Estimated by a model fitted to DFT

ML-predicted r2SCAN+rVV10 predicts that P63/mmc Dy(0001) on Cmcm NbB(001) has a work of separation (WoS) of 3.6 J/m2.
ML-predicted r2SCAN+rVV10 gives R32 Ni3Se2(10-11) on F-43m GaN(110) (remark: this method failed a lab check: work of separation) a work of separation (WoS) of 0.89 J/m2.
ML-predicted r2SCAN+rVV10 predicts that F-43m TiNiSn(100) on R-3m LaCuO2(01-12) has a work of separation (WoS) of 1.42 J/m2.
ML-predicted r2SCAN+rVV10 predicts that FeNi3(100) [Pm-3m] grown on Cs2PbCl6(100) [Fm-3m] (remark: this method failed a lab check: work of separation) has a work of separation (WoS) of 0.56 J/m2.
ML-predicted r2SCAN+rVV10 predicts that Mo2C(101) [Pbcn] grown on AgYTe2(100) [P-421m] (remark: this method failed a lab check: work of separation) has a work of separation (WoS) of 1.95 J/m2.
ML-predicted r2SCAN+rVV10 gives Sm(0001) [P63/mmc] grown on LaCu2(10-10) [P6/mmm] a work of separation (WoS) of 2.55 J/m2.
ML-predicted r2SCAN+rVV10 gives AlGaN2(100) [Pmc21] [wurtzite (11-20)] grown on Ba3GeO(010) [Pnma] a work of separation (WoS) of 1.28 J/m2.
ML-predicted r2SCAN+rVV10 gives NaYS2(0001) [R-3m] grown on Tb2O2Te(101) [I4/mmm] a work of separation (WoS) of 1.16 J/m2.
ML-predicted r2SCAN+rVV10 predicts that RuAl(110) on HfSiO4(101) (zircon structure) (remark: this method failed a lab check: a work of adhesion's change between two substrates) has an interfacial cleavage energy of 1.36 J/m2.
ML-predicted r2SCAN+rVV10 gives TaNi2(001) [I4/mmm] grown on Sr2Nb5O9(001) [P4/mmm] a work of separation (WoS) of 1.78 J/m2.
ML-predicted r2SCAN+rVV10 gives Cmcm YGe3(001) on R-3m RbHoS2(11-20) (remark: this method failed a lab check: work of separation) a work of separation (WoS) of 0.76 J/m2.
ML-predicted r2SCAN+rVV10 gives Cu(111) [Fm-3m] grown on MgB2(0001) [P6/mmm] a work of separation (WoS) of 3.98 J/m2.
ML-predicted r2SCAN+rVV10 gives I4/mmm Gd2BiO2(001) on Pm-3m FeRh(110) a work of separation (WoS) of 2.72 J/m2.
ML-predicted r2SCAN+rVV10 gives AlAs(100) [F-43m] grown on InGaAs2(001) [P-4m2] [zincblende (100)] a work of separation (WoS) of 1.73 J/m2.
ML-predicted r2SCAN+rVV10 gives F-43m NiMnSb(111) on Fm-3m Ag(100) a work of separation (WoS) of 2.28 J/m2.
ML-predicted r2SCAN+rVV10 gives ThO2(110) [Fm-3m] grown on TbNiSb(110) [F-43m] a work of separation (WoS) of 1.27 J/m2.
ML-predicted r2SCAN+rVV10 gives Nb5Se4(110) [I4/m] grown on Ni2B(110) [I4/mcm] a work of separation (WoS) of 2.43 J/m2.
ML-predicted r2SCAN+rVV10 predicts that the Os(0001)/anti-anatase-structured Mo2N(001) interface (remark: this method has passed no lab check, and failed one on pairs that react) has an interfacial cleavage energy of 4.24 J/m2.
ML-predicted r2SCAN+rVV10 predicts that HfN(100) [Fm-3m] grown on NbTe4(110) [P4/mcc] has a work of separation (WoS) of 1.13 J/m2.
ML-predicted r2SCAN+rVV10 predicts that CoSi(100) [P213] grown on NiSi(001) [Pnma] has a work of separation (WoS) of 3.06 J/m2.
ML-predicted r2SCAN+rVV10 predicts that Ni2B(110) [I4/mcm] grown on YSi2(10-10) [P6/mmm] has a work of separation (WoS) of 4.58 J/m2.
ML-predicted r2SCAN+rVV10 gives Ta4AlC3(0001) [P63/mmc] grown on TeO3(01-12) [R-3c] (remark: this method failed a lab check: work of separation) a work of separation (WoS) of 8.23 J/m2.
ML-predicted r2SCAN+rVV10 predicts that TaB2(10-11) [P6/mmm] grown on Y5Si3(10-10) [P63/mcm] has a work of separation (WoS) of 3.26 J/m2.
ML-predicted r2SCAN+rVV10 gives LaMg3(110) [Fm-3m] grown on BN(110) [F-43m] (remark: this method failed a lab check: work of separation) a work of separation (WoS) of 1.29 J/m2.
ML-predicted r2SCAN+rVV10 gives HoMg(100) [Pm-3m] grown on HfIr3(100) [Pm-3m] a work of separation (WoS) of 4.74 J/m2.
ML-predicted r2SCAN+rVV10 predicts that TaO2(100) [P42/mnm] grown on B13C2(0001) [R-3m] has a work of separation (WoS) of 3.68 J/m2.
ML-predicted r2SCAN+rVV10 predicts that TiB2(10-11) [P6/mmm] grown on SnS(100) [Pnma] (remark: this method failed a lab check: work of separation) has a work of separation (WoS) of 1.33 J/m2.
ML-predicted r2SCAN+rVV10 predicts that HfTe3(001) [P21/m] grown on CuAu3(110) [Pm-3m] has a work of separation (WoS) of 1.25 J/m2.
ML-predicted r2SCAN+rVV10 gives La(0001) [P63/mmc] grown on YOF(01-12) [R-3m] (remark: this method failed a lab check: work of separation) a work of separation (WoS) of 1.42 J/m2.
ML-predicted r2SCAN+rVV10 predicts that NiSi(001) [Pnma] grown on Bi2Se3(0001) [R-3m] (remark: this method failed a lab check: work of separation) has a work of separation (WoS) of 0.65 J/m2.
ML-predicted r2SCAN+rVV10 gives Ir(100) [Fm-3m] grown on ThRh3(100) [Pm-3m] a work of separation (WoS) of 5.34 J/m2.
ML-predicted r2SCAN+rVV10 gives Fm-3m Ca(110) on Amm2 BaTiO3(100) (remark: this method failed a lab check: work of separation) a work of separation (WoS) of 2.38 J/m2.